A fitted model's guesses for real and hypothetical materials.

[ML-r2SCAN meta-GGA] YScSnMn intermetallic (P4mm): resistivity times mean free path = 22.9 ×10⁻¹⁶ Ω m²
[ML-r2SCAN meta-GGA] iron cobalt arsenide FeCoAs2 (I-4m2): resistivity times mean free path = 23.1 ×10⁻¹⁶ Ω m²
[ML-r2SCAN meta-GGA] PdNiZn6 intermetallic (P-31m): resistivity times mean free path = 8.7 ×10⁻¹⁶ Ω m²
[ML-r2SCAN meta-GGA] zirconium tantalum carbide Zr7TaC8 (Fm-3m): resistivity times mean free path = 21.5 ×10⁻¹⁶ Ω m²